NiAl(110)/WC-terminated W2C(110) interface; ML-r²SCAN+rVV10 (remark: this method failed a lab check); reversible work per unit area to separate the interface into two free surfaces: 3.54 J/m²
Cu(111)/Ta2C(01−12) interface; ML-r²SCAN+rVV10 (remark: this method failed a lab check); reversible work per unit area to separate the interface into two free surfaces: 3.42 J/m²
Pt(001)/ZrC(001) interface; ML-r²SCAN+rVV10 (remark: this method failed a lab check); reversible work per unit area to separate the interface into two free surfaces: 3.69 J/m²
Pt(001)/YTaO4(−111) interface; ML-r²SCAN+rVV10 (remark: this method failed a lab check); reversible work per unit area to separate the interface into two free surfaces: 1.14 J/m²
Al(111)/V-terminated V3Si(001) interface; ML-r²SCAN+rVV10 (remark: this method failed a lab check); reversible work per unit area to separate the interface into two free surfaces: 3.33 J/m²
Ga(010)/RuSi(110) interface; ML-r²SCAN+rVV10 (remark: this method failed a lab check); reversible work per unit area to separate the interface into two free surfaces: 2.43 J/m²
K(110)/LaInO3(001) interface; ML-r²SCAN+rVV10 (remark: this method failed a lab check); reversible work per unit area to separate the interface into two free surfaces: 0.80 J/m²
Cu3Au(111) on Sr-ended SrZrO3(101) (orthorhombic perovskite structure); ML-r²SCAN+rVV10 (remark: this method failed a lab check); reversible work per unit area to separate the interface into two free surfaces: 1.01 J/m²
Mo(110) on BeO(10−10) (wurtzite structure); ML-r²SCAN+rVV10 (remark: this method failed a lab check); reversible work per unit area to separate the interface into two free surfaces: 1.11 J/m²
Ni(111)/Ti-terminated Ti2AlC(0001) interface; ML-r²SCAN+rVV10 (remark: this method failed a lab check); reversible work per unit area to separate the interface into two free surfaces: 5.44 J/m²
Pt(111)/rutile-structured TiO2(110) interface; ML-r²SCAN+rVV10 (remark: this method failed a lab check); reversible work per unit area to separate the interface into two free surfaces: 0.93 J/m²
Nb(110) on BN(0001) (layered boron nitride structure); ML-r²SCAN+rVV10 (remark: this method failed a lab check); reversible work per unit area to separate the interface into two free surfaces: 0.65 J/m²
Al(001)/LiNbO3(11−20) interface; ML-r²SCAN+rVV10 (remark: this method failed a lab check); reversible work per unit area to separate the interface into two free surfaces: 1.15 J/m²
Mo(110)/C54-structured TiSi2(111) interface; ML-r²SCAN+rVV10 (remark: this method failed a lab check); reversible work per unit area to separate the interface into two free surfaces: 4.18 J/m²
Tl(0001)/LiTaO3(10−10) interface; ML-r²SCAN+rVV10 (remark: this method failed a lab check); reversible work per unit area to separate the interface into two free surfaces: 0.39 J/m²
Ni(001) on CaWO4(001) (scheelite structure); ML-r²SCAN+rVV10 (remark: this method failed a lab check); reversible work per unit area to separate the interface into two free surfaces: 1.10 J/m²
Ta(110)/Y-terminated YB2(11−21) interface; ML-r²SCAN+rVV10 (remark: this method failed a lab check); reversible work per unit area to separate the interface into two free surfaces: 3.09 J/m²
CoAl(110)/MoB(110) interface; ML-r²SCAN+rVV10 (remark: this method failed a lab check); reversible work per unit area to separate the interface into two free surfaces: 3.81 J/m²
NiAl(110)/ZnWO4(010) interface; ML-r²SCAN+rVV10 (remark: this method failed a lab check); reversible work per unit area to separate the interface into two free surfaces: 0.84 J/m²
Fe(110)/LaAlO3(10−10) interface; ML-r²SCAN+rVV10 (remark: this method failed a lab check); reversible work per unit area to separate the interface into two free surfaces: 1.45 J/m²
K(110)/TiAl-terminated Ti3AlC(001) interface; ML-r²SCAN+rVV10 (remark: this method failed a lab check); reversible work per unit area to separate the interface into two free surfaces: 0.73 J/m²
K(110)/tetragonal zirconia-structured HfO2(101) interface; ML-r²SCAN+rVV10 (remark: this method failed a lab check); reversible work per unit area to separate the interface into two free surfaces: 0.39 J/m²
Cu3Au(111)/TeO2(100) interface; ML-r²SCAN+rVV10 (remark: this method failed a lab check); reversible work per unit area to separate the interface into two free surfaces: 0.54 J/m²
Nb(110)/VB(111) interface; ML-r²SCAN+rVV10 (remark: this method failed a lab check); reversible work per unit area to separate the interface into two free surfaces: 5.00 J/m²
Pd(001)/BaO-terminated BaSnO3(001) interface; ML-r²SCAN+rVV10 (remark: this method failed a lab check); reversible work per unit area to separate the interface into two free surfaces: 0.99 J/m²
Y(0001)/TiO2-terminated BaTiO3(001) interface; ML-r²SCAN+rVV10 (remark: this method failed a lab check); reversible work per unit area to separate the interface into two free surfaces: 3.25 J/m²
Pd(001)/Ni2Si(210) interface; ML-r²SCAN+rVV10 (remark: this method failed a lab check); reversible work per unit area to separate the interface into two free surfaces: 4.04 J/m²
W(110)/diamond-structured C(001) interface; ML-r²SCAN+rVV10 (remark: this method failed a lab check); reversible work per unit area to separate the interface into two free surfaces: 4.58 J/m²
Y(0001)/Ta-terminated tungsten carbide-structured TaN(0001) interface; ML-r²SCAN+rVV10 (remark: this method failed a lab check); reversible work per unit area to separate the interface into two free surfaces: 3.56 J/m²
CoAl(110) on TaN(10−11) (ε-TaN structure); ML-r²SCAN+rVV10 (remark: this method failed a lab check); reversible work per unit area to separate the interface into two free surfaces: 3.20 J/m²
Au(001) on LiF(001) (rock salt structure); ML-r²SCAN+rVV10 (remark: this method failed a lab check); reversible work per unit area to separate the interface into two free surfaces: 0.40 J/m²
Ir(001)/W2C(111) interface; ML-r²SCAN+rVV10 (remark: this method failed a lab check); reversible work per unit area to separate the interface into two free surfaces: 4.91 J/m²